Estimates for ideal, clean interfaces

estimated r2SCAN+rVV10 predicts that a film of orthorhombic Ru5Si3(100) on face-centered cubic platinum(111) has a work of separation of 4.34 J/m².
estimated r2SCAN+rVV10 predicts that a film of trigonal AgScSe2(0001) on tetragonal strontium molybdate (112) has a work of separation of 0.52 J/m².
estimated r2SCAN+rVV10 gives a film of cubic Co2MnSi(111) on trigonal magnesium bromide (0001) (remark: this method failed a lab check: work of separation) a work of separation of 0.46 J/m².
estimated r2SCAN+rVV10 gives P4/mmm MnAl(001) on Fd-3m MgCu2(110) a work of separation of 3.05 J/m².
estimated r2SCAN+rVV10 predicts that the X1 oxyorthosilicate-structured lanthanum oxyorthosilicate (−101)–cadmium(0001) interface (remark: this method failed a lab check: a work of adhesion's change between two substrates) has a work of separation of 0.54 J/m².
estimated r2SCAN+rVV10 gives a film of orthorhombic palladium diselenide (001) on tetragonal zinc gallium telluride (100) a work of separation of 0.29 J/m².
estimated r2SCAN+rVV10 gives a film of orthorhombic palladium tetrafluoride (100) on hexagonal silver cobalt oxide (0001) a work of separation of 2.64 J/m².
estimated r2SCAN+rVV10 gives a film of hexagonal lithium phosphide (10-10) on cubic strontium chloride (111) a work of separation of 0.28 J/m².
estimated r2SCAN+rVV10 gives a film of fcc copper(100) on trigonal aluminum phosphate (0001) (remark: this method failed a lab check: work of separation) a work of separation of 1.23 J/m².
estimated r2SCAN+rVV10 predicts that P4/mmm CuAu(110) on I4/mmm PbF4(001) (remark: this method failed a lab check: work of separation) has a work of separation of 1.69 J/m².
estimated r2SCAN+rVV10 predicts that a film of hexagonal tungsten mononitride (0001) on cubic iron(100) has a work of separation of 5.54 J/m².
estimated r2SCAN+rVV10 gives Fmmm Cs2P3(001) on P-31m Li2ZrF6(10-10) a work of separation of 0.18 J/m².